Estimates from a network trained on simulations for possibly hypothetical materials.

OsMo on amorphous ZrO2 was studied in ML-DFT (r2SCAN) (remark: a learned potential made the glass), where its ideal work of separation with unrelaxed surfaces equals 3.0 J m⁻².